Estimates, from a fitted model

For each compound: ML-estimated high-frequency relative permittivity; ML-estimated highest phonon frequency [cm^-1]; ML-estimated melting point [K]; ML-estimated Debye temperature [K]
Sr6K2CPd3O12, 3.9 1000 1600 362
tellurium disulfide, 9 380 570 177
BiSbSO2, 9 540 1000 229
terbium(III) selenide, 9 210 1900 239
Li2TlI2Cl, 4.1 280 660 137
Ag2NiSe2, 12 230 1000 173
LiNbNiO5, 5.8 820 1400 512
Na2AlH5, 3.1 1700 720 500
Na3BBr3Cl3, 2.7 760 560 177
Pb1.83Mg0.22Nb1.78O6.39, 5.7 870 1400 304
CSe, 4.3 1200 310 123
SrAgSbSe3, 9 200 1000 190
Cd6Si7, 17 350 760 270
antimony pentabromide, 4.5 270 320 107
silver hydride, 7.6 1100 700 233
K3PSe2S2, 3.7 560 890 186